These calculated values have been blurred a little, so none is exact

HfO2 [Pca21], one H atom in an interstitial position paired with the O vacancy at nearest-neighbour distance
functional: approximate HSE06
fixed-charge binding energy for v_O(0) + H_i(-1) → v_O–H_i(-1): 1.11 eV

diamond cubic Si, first-neighbour pair formed by Zn substituting for Si and one Cr atom in an interstitial position
functional: approximate HSE06
complex binding energy for total charge 0: 1.93 eV

4H-SiC, Ti on Si's site next to interstitial O
functional: approximate HSE06
complex binding energy for total charge +1: 0.83 eV